Surrogate-model predictions

Task: estimate the ML-hybrid DFT (HSE06) result for vanadium (V, which isn't a vacancy) on C's site next to interstitial Mn in C (Fd-3m).
Answer: Eb for vanadium_C′ + Mn_i× -> (vanadium_C-Mn_i)′ (positive means attraction) 2.35 eV

Q: What does ML-predicted HSE06 give for one Ga atom in place of a host Al atom adjacent to the Sn_Al substitutional defect in α-Al2O3 (R-3c) (remark: shallow levels aren't counted)?
A: The ε(-1/-3) measured down from the conduction band edge is 0.43 eV.